Machine-learning estimates for possibly hypothetical materials (not calculations).

Formula  Symmetry  System  Method  Remark  Result
LuCuSeS  P3m1  Zr incorporated on the Cu sublattice  ML-r2SCAN with HSE06 band edges  further charges may be stable  transition level ε(-/0) measured from the VBM 1.96 eV
CaCo2P2  P-3m1  (11-20) surface  ML-r2SCAN meta-GGA  -  energy of fluorine adsorption with the regularized-restored SCAN (r²SCAN) functional -2.00 eV
Li2Ti12O25(1-20)  P1  -  ML-r2SCAN meta-GGA  -  surface energy 0.82 J/m2
Al0.25Ga0.75As0.75Sb0.25/Al0.625Ga0.375As0.8125P0.1875 heterojunction grown on AlP0.625Sb0.375(001)  -  -  ML-HSE06+SOC  this method failed a lab check  conduction band offset (second layer relative to the first layer) -0.01 eV